Surrogate-model predictions

A germanium dopant on a carbon site next to a vanadium dopant on a carbon site in 4H-SiC was studied in surrogate HSE06 hybrid DFT, where its binding energy (> 0 is attractive) for (Ge_C-vanadium_C)^× from Ge_C^× + vanadium_C^× equals 0.1 eV.
The N_O–Fe_i pair in tetragonal rutile SnO2 was studied in ML-predicted HSE06 hybrid DFT, where its binding energy (> 0 is attractive) for (N_O-Fe_i)^••••• from N_O^•• + Fe_i^••• equals -0.56 eV.
The C_O–Zn_Si pair in hafnon (HfSiO4) was studied in ML-predicted HSE06 hybrid DFT, where its binding energy (> 0 is attractive) for (C_O-Zn_Si)^• from C_O^••• + Zn_Si′′ equals 4.01 eV.
Within ML-estimated HSE06 hybrid DFT, the Ca_Hf–Te_O pair in m-HfO2 is found to have a binding energy (> 0 is attractive) for (Ca_Hf-Te_O)′′ from Ca_Hf′′ + Te_O^× of 0.59 eV.
The Re_Ga–V_Zn pair in InGaZnO4 in P2/m, No. 10 (ordered alloy phase) was studied in surrogate HSE06 hybrid DFT, where its binding energy (> 0 is attractive) for (Re_Ga-V_Zn)^• from Re_Ga^••• + V_Zn′′ equals 2.58 eV.
The B_Si–Cu_i pair in alpha-quartz SiO2 was studied in ML-HSE06 hybrid DFT, where its binding energy (> 0 is attractive) for EF at the VBM equals 0.88 eV.
Within ML-HSE06 hybrid DFT, the In_Al–Si_Al pair in alpha-Al2O3 is found to have a binding energy (> 0 is attractive) for EF at midgap of 0.09 eV.
Within ML-HSE06 hybrid DFT, the La_Si–Sb_Si pair in diamond cubic Si is found to have a binding energy (> 0 is attractive) for (La_Si-Sb_Si)^• from La_Si^× + Sb_Si^• of 0.29 eV.
The Cd_Ga–Hf_Ga pair in wurtzite GaN in P6_3mc, No. 186 was studied in ML-HSE06 hybrid DFT, where its binding energy (> 0 is attractive) for neutral pair from neutral constituents equals 3.29 eV.
The Li_B–K_i pair in h-BN in P6_3/mmc, No. 194 was studied in ML-estimated HSE06 hybrid DFT, where its binding energy (> 0 is attractive) for EF at midgap equals 3.51 eV.
Within ML-estimated HSE06 hybrid DFT, the B_Zr–Sr_Zr pair in monoclinic ZrO2 in P2_1/c, No. 14 is found to have a binding energy (> 0 is attractive) for (B_Zr-Sr_Zr)^× from B_Zr^× + Sr_Zr^× of 1.81 eV.
S on O's site next to interstitial H in rutile TiO2 in P42/mnm was studied in estimated HSE06 hybrid DFT, where its binding energy (> 0 is attractive) for (S_O-H_i)^••• from S_O^•• + H_i^• equals 0.13 eV.
Within estimated HSE06 hybrid DFT, the K_Ga–V_In pair in CuAu-I ordered In0.5Ga0.5As in P-4m2, No. 115 (ordered alloy phase) is found to have a binding energy (> 0 is attractive) for EF at midgap of 1.46 eV.
Within estimated HSE06 hybrid DFT, the Sn_C–Co_i pair in diamond (C) is found to have a binding energy (> 0 is attractive) for EF at midgap of -0.07 eV.
Within estimated HSE06 hybrid DFT, the Be_Mg–Sn_Mg pair in periclase (MgO) is found to have a binding energy (> 0 is attractive) for (Be_Mg-Sn_Mg)′ from Be_Mg′ + Sn_Mg^× of 0.92 eV.
Within ML-predicted HSE06 hybrid DFT, F on O's site next to W on Si's site in Si2N2O in Cmc21 is found to have a binding energy (> 0 is attractive) for EF at the CBM of 0.19 eV.
Within surrogate HSE06 hybrid DFT, Be on In's site next to Ge on In's site in bixbyite In2O3 in Ia-3 is found to have a binding energy (> 0 is attractive) for (Be_In-Ge_In)^× from Be_In′ + Ge_In^• of 0.44 eV.
Within ML-predicted HSE06 hybrid DFT, the N_O–Na_Zr pair in ordered Hf0.5Zr0.5O2 in Pc, No. 7 (ordered alloy phase) is found to have a binding energy (> 0 is attractive) for (N_O-Na_Zr)^•• from N_O^••• + Na_Zr′ of 3.08 eV.
The In_Si–Li_Si pair in beta-Si3N4 in P6_3/m, No. 176 was studied in estimated HSE06 hybrid DFT, where its binding energy (> 0 is attractive) for (In_Si-Li_Si)′ from In_Si′ + Li_Si^× equals 0.59 eV.
A boron dopant on an indium site next to a vanadium interstitial in zinc blende InP was studied in ML-HSE06 hybrid DFT, where its binding energy (> 0 is attractive) for (B_In-vanadium_i)^× from B_In^× + vanadium_i^× equals 0.48 eV.
Within ML-predicted HSE06 hybrid DFT, the Mn_Al–Cr_i pair in wurtzite AlN is found to have a binding energy (> 0 is attractive) for (Mn_Al-Cr_i)^•• from Mn_Al^× + Cr_i^•• of 1.1 eV.
Within estimated HSE06 hybrid DFT, the Al_Zn–Mo_Zn pair in zinc blende ZnS is found to have a binding energy (> 0 is attractive) for EF at the CBM of 0.52 eV.
The Au_Ge–V_Ge pair in α-Ge was studied in ML-estimated HSE06 hybrid DFT, where its binding energy (> 0 is attractive) for EF at midgap equals 1.37 eV.
The Ga_La–Ge_La pair in hexagonal La2O3 was studied in ML-estimated HSE06 hybrid DFT, where its binding energy (> 0 is attractive) for neutral pair from neutral constituents equals 0.27 eV.